Machine-learning estimates, not calculations

compound; space group; case; method; result
zinc-blende InP; F-43m; Li on In's site next to Ta on In's site; surrogate hybrid DFT (HSE06); binding energy ((Li_{In}–Ta_{In})[0] formed from Li_{In}[2-] + Ta_{In}[2+], energy released on pairing) 1.2 eV
wurtzite ZnO; P63mc; Al on Zn's site next to interstitial Zn; estimated hybrid DFT (HSE06); binding energy ((Al_{Zn}–Zn_{i})[+] formed from Al_{Zn}[+] + Zn_{i}[2+] + 2 e⁻, energy released on pairing) -0.68 eV
InGaZnO4; P2/m, #10; defect pair of a K atom occupying a Zn lattice site and a Se atom occupying an O lattice site, compositionally ordered alloy; ML-estimated hybrid DFT (HSE06); binding energy ((K_{Zn}–Se_{O})[0] formed from K_{Zn}[-] + Se_{O}[+], energy released on pairing) 0.78 eV
2H-WSe2; -; lithium incorporated on the tungsten sublattice complexed with interstitial carbon (Li_{W}–C_{i}); ML-predicted hybrid DFT (HSE06); binding energy (neutral pair from neutral constituents, energy released on pairing) 3.61 eV
beta-Si3N4; P6_3/m; strontium incorporated on the silicon sublattice complexed with a silicon vacancy defect (Sr_{Si}–v_{Si}); ML-estimated hybrid DFT (HSE06); binding energy ((Sr_{Si}–v_{Si})[-] formed from Sr_{Si}[0] + v_{Si}[-], energy released on pairing) 3.46 eV
m-ZrO2; -; interstitial fluorine complexed with a native zirconium interstitial (F_{i}–Zr_{i}); estimated hybrid DFT (HSE06); binding energy ((F_{i}–Zr_{i})[+] formed from F_{i}[-] + Zr_{i}[2+], energy released on pairing) 0.83 eV
monoclinic HfO2; P21/c; Be on Hf's site next to a vacancy of O; estimated hybrid DFT (HSE06); binding energy (Fermi level at the conduction band minimum, energy released on pairing) -0.17 eV
HfZrO4; Pc; Al on Zr's site next to Sr on Hf's site, an ordered alloy; ML-estimated hybrid DFT (HSE06); binding energy (Fermi level at the host's own trapped hole's level, energy released on pairing) 0.97 eV
bixbyite In2O3; Ia-3; Mo on In's site next to S on O's site; ML-estimated hybrid DFT (HSE06); binding energy ((Mo_{In}–S_{O})[2+] formed from Mo_{In}[2+] + S_{O}[0], energy released on pairing) 0.07 eV
hexagonal BN; -; carbon incorporated on the boron sublattice complexed with hafnium incorporated on the boron sublattice (C_{B}–Hf_{B}); ML-predicted hybrid DFT (HSE06); binding energy ((C_{B}–Hf_{B})[0] formed from C_{B}[0] + Hf_{B}[0], energy released on pairing) 1.26 eV
α-Al2O3; R-3c; arsenic incorporated on the oxygen sublattice complexed with an aluminum vacancy defect (As_{O}–v_{Al}); ML-predicted hybrid DFT (HSE06); binding energy ((As_{O}–v_{Al})[2-] formed from As_{O}[+] + v_{Al}[3-], energy released on pairing) 2.89 eV
sinoite (Si2N2O); -; magnesium incorporated on the silicon sublattice complexed with a silicon vacancy defect (Mg_{Si}–v_{Si}); surrogate hybrid DFT (HSE06); binding energy ((Mg_{Si}–v_{Si})[4-] formed from Mg_{Si}[2-] + v_{Si}[2-], energy released on pairing) -1.11 eV
zinc-blende SiGe; F-43m; Fe on Ge's site next to a vacancy of Si, an ordered alloy; ML-hybrid DFT (HSE06); binding energy (Fermi level in the middle of the gap, energy released on pairing) 1.26 eV
beta-Ga2O3; -; silver incorporated on the gallium sublattice complexed with a native gallium interstitial (Ag_{Ga}–Ga_{i}); ML-hybrid DFT (HSE06); binding energy ((Ag_{Ga}–Ga_{i})[+] formed from Ag_{Ga}[2-] + Ga_{i}[3+], energy released on pairing) 3.4 eV
diamond cubic Si; Fd-3m; Pd on Si's site next to Zn on Si's site; ML-hybrid DFT (HSE06); binding energy (neutral pair from neutral constituents, energy released on pairing) 1.97 eV
diamond-cubic Ge; Fd-3m; interstitial potassium complexed with interstitial oxygen (K_{i}–O_{i}); estimated hybrid DFT (HSE06); binding energy (neutral pair from neutral constituents, energy released on pairing) 0.39 eV
zircon-type HfSiO4; -; zirconium incorporated on the hafnium sublattice complexed with interstitial hydrogen (Zr_{Hf}–H_{i}); ML-hybrid DFT (HSE06); binding energy ((Zr_{Hf}–H_{i})[2-] formed from Zr_{Hf}[-] + H_{i}[-], energy released on pairing) -0.16 eV
cubic diamond (C); -; interstitial cobalt complexed with interstitial fluorine (Co_{i}–F_{i}); ML-predicted hybrid DFT (HSE06); binding energy (neutral pair from neutral constituents, energy released on pairing) 5.6 eV
wurtzite GaN; P63mc; Sc on Ga's site next to interstitial O; ML-estimated hybrid DFT (HSE06); binding energy ((Sc_{Ga}–O_{i})[+] formed from Sc_{Ga}[0] + O_{i}[+], energy released on pairing) 0.5 eV
rutile SnO2; -; indium incorporated on the tin sublattice complexed with silicon incorporated on the tin sublattice (In_{Sn}–Si_{Sn}); surrogate hybrid DFT (HSE06); binding energy (neutral pair from neutral constituents, energy released on pairing) 0.72 eV
α-quartz SiO2; P3_221; lithium incorporated on the silicon sublattice complexed with interstitial chromium (Li_{Si}–Cr_{i}); ML-predicted hybrid DFT (HSE06); binding energy ((Li_{Si}–Cr_{i})[+] formed from Li_{Si}[-] + Cr_{i}[2+], energy released on pairing) 5.23 eV
bixbyite Y2O3; -; chlorine incorporated on the oxygen sublattice complexed with scandium incorporated on the yttrium sublattice (Cl_{O}–Sc_{Y}); ML-hybrid DFT (HSE06); binding energy (neutral pair from neutral constituents, energy released on pairing) 0.66 eV
periclase (MgO); -; niobium incorporated on the magnesium sublattice complexed with titanium incorporated on the magnesium sublattice (Nb_{Mg}–Ti_{Mg}); ML-estimated hybrid DFT (HSE06); binding energy ((Nb_{Mg}–Ti_{Mg})[+] formed from Nb_{Mg}[+] + Ti_{Mg}[0], energy released on pairing) 0.39 eV
4H-SiC; -; bismuth incorporated on the silicon sublattice complexed with a carbon vacancy defect (Bi_{Si}–v_{C}); surrogate hybrid DFT (HSE06); binding energy ((Bi_{Si}–v_{C})[0] formed from Bi_{Si}[0] + v_{C}[0], energy released on pairing) 3.47 eV